A fitted model's guesses for real and hypothetical materials (not calculations):

[ML-HSE06 + spin-orbit coupling] AlAs0.9375P0.0625/In0.75Al0.125Ga0.125P on GaP(001): predicted Eg(AlAs₀.₉₃₇₅P₀.₀₆₂₅) = 1.6 eV
[ML-HSE06 + spin-orbit coupling] In₀.₂₅Al₀.₆₂₅Ga₀.₁₂₅As/GaAs interface, pseudomorphic on GaAs(001): predicted Eg(In₀.₂₅Al₀.₆₂₅Ga₀.₁₂₅As) = 1.8 eV
[ML-HSE06 + spin-orbit coupling] GaAsP (P content 75%)/In₀.₁₂₅Al₀.₇₅Ga₀.₁₂₅Sb interface, pseudomorphic on GaAs(001): predicted Eg(GaAs₀.₂₅P₀.₇₅) = 1.6 eV
[ML-HSE06 + spin-orbit coupling] Zn0.625Mg0.375S0.125Te0.875/CdSe on CdSe(001): predicted Eg(Zn₀.₆₂₅Mg₀.₃₇₅S₀.₁₂₅Te₀.₈₇₅) = 2.2 eV
[ML-HSE06 + spin-orbit coupling] CdS₀.₃₇₅Se₀.₂₅Te₀.₃₇₅/InGaAs (In content 6.25%) interface, pseudomorphic on GaAs(001): predicted Eg(CdS₀.₃₇₅Se₀.₂₅Te₀.₃₇₅) = 1.0 eV
[ML-HSE06 + spin-orbit coupling] InAs/Al0.5Ga0.5As0.375Sb0.625 on InAs(001): predicted Eg(InAs) = 0.29 eV
[ML-HSE06 + spin-orbit coupling] GaP0.375Sb0.625/In0.4375Al0.4375Ga0.125P on MgS0.75Te0.25(001): predicted Eg(GaP₀.₃₇₅Sb₀.₆₂₅) = 1.0 eV
[ML-HSE06 + spin-orbit coupling] AlGaAs (Al content 12.5%)/SiGe (Ge content 18.75%) interface, pseudomorphic on Si₀.₂₅Ge₀.₇₅(001): predicted Eg(Al₀.₁₂₅Ga₀.₈₇₅As) = 1.4 eV
[ML-HSE06 + spin-orbit coupling] ZnSe/Al₀.₆₂₅Ga₀.₃₇₅As₀.₀₆₂₅Sb₀.₉₃₇₅ interface, pseudomorphic on InAs(001): predicted Eg(ZnSe) = 1.2 eV
[ML-HSE06 + spin-orbit coupling] InAlAs (In content 12.5%)/In₀.₇₅Al₀.₂₅As₀.₅P₀.₅ interface, pseudomorphic on InP(001): predicted Eg(In₀.₁₂₅Al₀.₈₇₅As) = 1.7 eV
[ML-HSE06 + spin-orbit coupling] MgSTe (Te content 68.75%)/Al₀.₆₈₇₅Ga₀.₃₁₂₅As₀.₅₆₂₅Sb₀.₄₃₇₅ interface, pseudomorphic on Hg₀.₁₂₅Cd₀.₈₇₅S(001): predicted Eg(MgS₀.₃₁₂₅Te₀.₆₈₇₅) = 2.4 eV
[ML-HSE06 + spin-orbit coupling] InGaAs (In content 50%)/InAlAs (In content 56.25%) interface, pseudomorphic on InAs₀.₅₆₂₅P₀.₄₃₇₅(001): predicted Eg(In₀.₅Ga₀.₅As) = 0.44 eV
[ML-HSE06 + spin-orbit coupling] Cd0.625Mg0.375Te/CdTe on Hg0.625Mg0.375Te(001): predicted Eg(Cd₀.₆₂₅Mg₀.₃₇₅Te) = 1.9 eV
[ML-HSE06 + spin-orbit coupling] InGaAs (In content 56.25%)/InGaSb (In content 12.5%) interface, pseudomorphic on InP(110): predicted Eg(In₀.₅₆₂₅Ga₀.₄₃₇₅As) = 0.6 eV
[ML-HSE06 + spin-orbit coupling] Zn₀.₅₆₂₅Cd₀.₄₃₇₅Se₀.₃₇₅Te₀.₆₂₅/ZnSTe (Te content 62.5%) interface, pseudomorphic on InP(001): predicted Eg(Zn₀.₅₆₂₅Cd₀.₄₃₇₅Se₀.₃₇₅Te₀.₆₂₅) = 1.4 eV
[ML-HSE06 + spin-orbit coupling] In₀.₅₆₂₅Al₀.₀₆₂₅Ga₀.₃₇₅As/In₀.₃₁₂₅Ga₀.₆₈₇₅As₀.₁₂₅P₀.₈₇₅ interface, pseudomorphic on GaAs(001): predicted Eg(In₀.₅₆₂₅Al₀.₀₆₂₅Ga₀.₃₇₅As) = 0.8 eV
[ML-HSE06 + spin-orbit coupling] GaAsP (P content 37.5%)/InGaP (In content 25%) interface, pseudomorphic on Al₀.₆₈₇₅Ga₀.₃₁₂₅As(110): predicted Eg(GaAs₀.₆₂₅P₀.₃₇₅) = 1.5 eV
[ML-HSE06 + spin-orbit coupling] AlGaAs (Al content 50%)/InGaAs (In content 6.25%) interface, pseudomorphic on GaAs₀.₇₅P₀.₂₅(001): predicted Eg(Al₀.₅Ga₀.₅As) = 1.9 eV
[ML-HSE06 + spin-orbit coupling] AlGaAs (Al content 56.25%)/InGaAs (In content 87.5%) interface, pseudomorphic on GaAs(001): predicted Eg(Al₀.₅₆₂₅Ga₀.₄₃₇₅As) = 2.0 eV
[ML-HSE06 + spin-orbit coupling] Si₀.₅₃₁₂₅Ge₀.₃₇₅Sn₀.₀₉₃₇₅/SiGe (Ge content 50%) interface, pseudomorphic on Ge(110): predicted Eg(Si₀.₅₃₁₂₅Ge₀.₃₇₅Sn₀.₀₉₃₇₅) = 0.8 eV
[ML-HSE06 + spin-orbit coupling] InGaAs (In content 31.25%)/In₀.₆₂₅Al₀.₁₈₇₅Ga₀.₁₈₇₅As₀.₇₅Sb₀.₂₅ interface, pseudomorphic on InP(110): predicted Eg(In₀.₃₁₂₅Ga₀.₆₈₇₅As) = 0.54 eV
[ML-HSE06 + spin-orbit coupling] AlGaN (Al content 31.25%)/In₀.₃₁₂₅Al₀.₃₇₅Ga₀.₃₁₂₅N interface, pseudomorphic on GaN(0001): predicted Eg(Al₀.₃₁₂₅Ga₀.₆₈₇₅N) = 3.8 eV
[ML-HSE06 + spin-orbit coupling] MgSe/InAsP (P content 12.5%) interface, pseudomorphic on Zn₀.₉₃₇₅Mg₀.₀₆₂₅S(110): predicted Eg(MgSe) = 2.0 eV
[ML-HSE06 + spin-orbit coupling] Al0.1875Ga0.8125N/Mg0.125Cd0.125Zn0.75O on GaN(0001): predicted Eg(Al₀.₁₈₇₅Ga₀.₈₁₂₅N) = 3.5 eV
[ML-HSE06 + spin-orbit coupling] Hg0.5Zn0.5S/Ge0.875Sn0.125 on Ge0.9Sn0.1(110): predicted Eg(Hg₀.₅Zn₀.₅S) = 1.4 eV
[ML-HSE06 + spin-orbit coupling] In₀.₁₂₅Al₀.₈₁₂₅Ga₀.₀₆₂₅N/AlGaN (Al content 81.25%) interface, pseudomorphic on GaN(0001): predicted Eg(In₀.₁₂₅Al₀.₈₁₂₅Ga₀.₀₆₂₅N) = 4.2 eV
[ML-HSE06 + spin-orbit coupling] ZnS/InGaAs (In content 18.75%) interface, pseudomorphic on GaAs(001): predicted Eg(ZnS) = 2.7 eV
[ML-HSE06 + spin-orbit coupling] Si0.875Ge0.125/In0.1875Al0.8125As on In0.25Al0.75As(001): predicted Eg(Si₀.₈₇₅Ge₀.₁₂₅) = 0.51 eV
[ML-HSE06 + spin-orbit coupling] ZnCdSe (Zn content 25%)/In₀.₂₅Al₀.₇₅As₀.₁₈₇₅Sb₀.₈₁₂₅ interface, pseudomorphic on AlSb(001): predicted Eg(Zn₀.₂₅Cd₀.₇₅Se) = 1.3 eV
[ML-HSE06 + spin-orbit coupling] In₀.₆₂₅Al₀.₀₆₂₅Ga₀.₃₁₂₅P/In₀.₂₅Al₀.₇₅As₀.₅Sb₀.₅ interface, pseudomorphic on InP(001): predicted Eg(In₀.₆₂₅Al₀.₀₆₂₅Ga₀.₃₁₂₅P) = 1.4 eV
[ML-HSE06 + spin-orbit coupling] In₀.₃₇₅Al₀.₆₂₅As₀.₅₆₂₅Sb₀.₄₃₇₅/In₀.₈₁₂₅Al₀.₁₈₇₅As₀.₈₇₅Sb₀.₁₂₅ interface, pseudomorphic on GaAs₀.₃₁₂₅Sb₀.₆₈₇₅(001): predicted Eg(In₀.₃₇₅Al₀.₆₂₅As₀.₅₆₂₅Sb₀.₄₃₇₅) = 1.3 eV
[ML-HSE06 + spin-orbit coupling] InGaAs (In content 68.75%)/In₀.₄₃₇₅Al₀.₅₆₂₅As₀.₇₅P₀.₂₅ interface, pseudomorphic on Al₀.₂₅Ga₀.₇₅Sb(110): predicted Eg(In₀.₆₈₇₅Ga₀.₃₁₂₅As) = 0.20 eV